Neural-network predictions for real and hypothetical materials (not calculations):

When SiAlScON glass (17.7 at.% Si, 14.6 at.% Al, 6.1 at.% Sc, 51.7 at.% O and 9.9 at.% N) is calculated with ML-r2SCAN (remark: a learned potential made the glass), the formation energy per atom is -2.8 eV atom⁻¹.
When Te-Se-Ge-Ga glass (22 at.% Se, 20 at.% Ge and 3 at.% Ga, balance Te) is calculated with ML-r²SCAN+D3 (remark: a learned potential made the glass), the formation energy per atom is 0.0 eV atom⁻¹.